ML estimates for materials that may not exist

crystal	symmetry	system	theory	result
Hf₃V₈Mo	P3m1	-	ML-DFT (r2SCAN)	density 9.2 g/cm³
CaGaAlO4	Pnma	neutral O vacancy	ML-DFT (r2SCAN)	change of the net moment by a vacancy 0.002 μB
Sr₁₆EuSc₇W₈O₄₈	P-1	-	ML-r2SCAN+U	largest atomic moment 6.4 μB
Ba₂Mn₃AgGe₄	P-4m2	-	ML-DFT (r2SCAN)	states at the Fermi level 0.277 per eV per atom
GdCoTeO6	P312	-	ML-r2SCAN+U	largest thickness coupling k2 0.42 %
CaMg₂Se₂S	Immm	temperature: 300 K	ML-DFT (r2SCAN)	four phonon percent of heat carrying phonons scattering 15.2
YSnGe2PS7	C2	-	ML-r2SCAN+rVV10	elastic constant (C33) 52 GPa
PdCuAuZn	F-43m	-	ML-DFT (r2SCAN)	reflectance (633 nm) 68.0 %
Hf3TiN	Cm	-	ML-DFT (r2SCAN)	formation energy with spin-orbit coupling -0.81 eV/atom
MgLaAgTe₃	P2₁/m	-	ML-r2SCAN+rVV10	gap slope with pressure -49 meV/GPa
TaNi2Zn	Fm-3m	-	ML-DFT (r2SCAN)	hydrostatic bulk modulus 208 GPa
BaCaIr₂C₂	P-4m2	-	ML-DFT (r2SCAN)	reflectance (dip in reflectance) 30.3 %
NaSr6P6N17	P2/c	-	ML-r2SCAN shifted to the HSE06 gap	Abbe number 32.3
Mn₃SnSe₆	R3	-	ML-DFT (r2SCAN)	net magnetic moment 1.193 μB per atom
MgPdAlCu	Pm	-	ML-DFT (r2SCAN)	Debye temperature 359 K
Zr5Si4	P41212	-	ML-DFT (r2SCAN)	zero point energy 43.0 meV/atom